Crystal & Space group & System & Theory & Remark & Result \\
\hline
Zn10MgSr & Pmmm & (001) surface plane & ML-r2SCAN+rVV10 & - & surface energy 1.04 J/m² \\
Yb5Si3 & I4/mcm & (110) surface plane & ML-DFT-r2SCAN & - & workfunction 3.14 eV \\
PdZr & Pnma & (110) surface & ML-DFT-r2SCAN & - & workfunction 3.87 eV \\
P4/nmm praseodymium oxyiodide (001) on Pnma germanium monosulfide (001) & - & - & ML-r2SCAN+rVV10 with HSE06 band edges & 4f levels left out & valence-band edge of PrOI above that of GeS -1.79 eV \\
Nb3Sb on Si(001), with segregated Ba & - & - & ML-r2SCAN with HSE06 band edges & this method failed a lab check & n-type Schottky barrier height 0.26 eV \\
I4/mcm copper dialuminide (101) on a P63/mmc molybdenum disulfide (0001) substrate & - & - & ML-r2SCAN+rVV10 with HSE06 band edges & this method failed a lab check & n-type Schottky barrier height 0.49 eV \\
bilayer Ta3SiTe6 & - & - & ML-r2SCAN+rVV10 & this method failed a lab check & work of separation 0.362 J/m² \\
GaY12SO3 & R-3m & - & ML-DFT-r2SCAN & - & plasma frequency ωp 1.63 eV \\
Zn3B2O6 & P-1 & N_{O} & ML-r2SCAN with HSE06 band edges & further charges may be stable & acceptor ionization energy (0/-) 2.80 eV \\
Cd2GeSiAs4 & I-4 & Tm on Cd's site & ML-DFT-HSE06 & further charges may be stable; 4f levels left out & (+/0) level relative to the valence band maximum 1.00 eV \\
Mg0.75Cd0.25S–Ga0.5Al0.5As heterointerface, coherently strained to (110)-oriented GaAs & - & - & ML-HSE06 with spin–orbit coupling & this method failed a lab check & conduction-band edge of Al0.5Ga0.5As above that of Cd0.25Mg0.75S 0.32 eV \\
BiCu2Na2O6 & C2/m & - & ML-DFT-r2SCAN & - & E_f -1.09 eV atom⁻¹ \\
IrInNa2S4 & P2/m & V_{In} & ML-DD-RSH-CAM & further charges may be stable & acceptor ionization energy (0/-) 0.67 eV \\
Sr0.5Pb0.5SnO3/Ba0.5Ca0.5Sn0.75Ti0.25O3 on Ca0.5Pb0.5Zr0.5Ge0.5O3(001) & - & - & an ML model of a dielectric-dependent hybrid with spin–orbit coupling & this method failed a lab check & valence-band edge of Sr0.5Pb0.5SnO3 above that of Ba0.5Ca0.5Sn0.75Ti0.25O3 1.05 eV \\
amorphous Ba45La31N24 oxide & - & - & ML-r2SCAN with HSE06's shift & a learned potential made the glass; this method failed a lab check & predicted Tauc bandgap Eg 3.77 eV \\
starovaite (V3Cu5KO13) & - & - & ML-DFT-r2SCAN & - & static dielectric constant 11.1 \\
P63/mmc strontium (0001) with a F-43m copper(I) iodide (111)A overlayer & - & - & ML-r2SCAN+rVV10 & this method failed a lab check & work of separation 1.50 J/m² \\
MgHg3O4 & C2 & - & ML-DFT-HSE06 & - & ε_inf 4.65 \\
bilayer GeS & - & - & ML-r2SCAN+rVV10 & this method failed a lab check & work of separation 0.461 J/m² \\
SnPdPr2O7 & Imma & - & ML-DFT-r2SCAN & without LO-TO splitting & highest Γ-point phonon frequency 676 cm-1 \\
GaTaO4 & Pnc2 & Cr on Ga's site & an ML model of the study of a defect (r2SCAN, against HSE06's band edges) & further charges may be stable & defect formation enthalpy at mid-gap EF under the growth conditions most favourable to the defect -0.03 eV \\
β-In0.5Al1.5O3–β-Ga1.25Al0.75O3 heterointerface, coherently strained to (010)-oriented β-In0.25Ga1.75O3 & - & - & an ML model of a dielectric-dependent hybrid with spin–orbit coupling & this method failed a lab check & valence-band edge of β-Al1.5In0.5O3 above that of β-Al0.75Ga1.25O3 -0.29 eV \\
a-Te-In-Ge-P (17 at.% In, 15 at.% Ge and 10 at.% P, balance Te) & - & - & ML-r2SCAN with HSE06's shift & a learned potential made the glass; this method failed a lab check & predicted Tauc bandgap Eg 0.63 eV \\
a-Si0.6C0.175N0.225:H (20 at.% H, mass density 2.643 g cm⁻³) & - & - & ML-r2SCAN+rVV10 & a learned potential made the glass & Young's modulus 181 GPa \\
Nb6CuS8 & P-3 & - & ML-DFT-r2SCAN & - & plasma frequency ωp 2.28 eV \\
bilayer ThS2Br2 & - & - & ML-r2SCAN+rVV10 & this method failed a lab check & work of separation 0.210 J/m² \\
Be5Au/Cd2SeTe (110) interface & - & - & ML-DFT-r2SCAN & - & interfacial energy γ 0.73 J/m² \\
SrSb & P-62m & - & ML-r2SCAN+rVV10 & - & plasma frequency ωp 1.00 eV \\
In2CuF8 & P21/c & indium–copper anti-site defect pair, charge: 0 & ML-DFT-r2SCAN & - & antisite pair formation energy (nearby sites) 0.73 eV \\
AlBi2O4Cl & P4/mmm & - & ML-DFT-r2SCAN & - & electronic contribution to the dielectric constant from r2SCAN 5.05 \\
Lu2SnO4 & P2/m & - & ML-r2SCAN+rVV10 & - & bulk modulus B0 78 GPa \\
a-Si-Sc-O (cation ratio Si:Sc = 90:10) & - & - & ML-DFT-r2SCAN & a learned potential made the glass & predicted Eg including tail states 4.82 eV \\